Approximate values: calculated results with some random noise added.

Note on W on Hf's site in HfZrO4 (Pc, an ordered alloy): (2+/+) defect level above the top of the valence band with approximate r2SCAN is about 1.81 eV.
The value we adopt for the approximate PBE0 (3+/+) defect level above the top of the valence band of Sn on Ga's site next to a vacancy of O in InGaZnO4 (P2/m, an ordered alloy) is about 1.4 eV.
The approximate HSE06 + SOC data give the electron injection barrier shift for C in a void of the film (site 2, with 1 Ti as neighbours) at a contact of amorphous Ti0.33(Si,Ge)0.67 on Si0.5Ge0.5, sample 4 as 0.15 eV.
Turning to a Ga dopant on a Sn site complexed with a vacancy on the O sublattice in cassiterite (O2Sn) (remark: at or just beyond a band edge in HSE06), the approximate PBE0 (+/0) defect level above the top of the valence band amounts to 3.3 eV.
For Mg migration by the vacancy mechanism in SnO2 (P42/mnm, rutile, on Sn's site, paired with a vacancy of Sn, charge -6) (remark: r2SCAN's barrier changed by -0.51 eV from the smaller supercell to the larger, so it may not be converged in the cell's size; The guest and the vacancy have formal charges of one sign, so they may repel, and be kept together only by the definition; In r2SCAN a form with the empty site further from the guest, or the host further rearranged, lies up to 1.0 eV below the lowest compact form; In r2SCAN, at the lowest form, a mostly filled level lies 0.35 eV above the host's conduction edge, so with that method's gap the defect may not hold this charge there), the highest saddle-point energy for solute jumps expected from approximate r2SCAN is 1.69 eV.
In the approximate HSE06 description of a P dopant on a N site complexed with a F interstitial in wurtzite GaN (P63mc, hexagonal), the (+/-) defect level above the top of the valence band is 1.46 eV.
This section concerns BaSi6/Si(100), with Sn segregation (remark: this method failed its lab check), whose Schottky barrier height for holes in approximate r2SCAN with HSE06 band edges is about 0.50 eV.
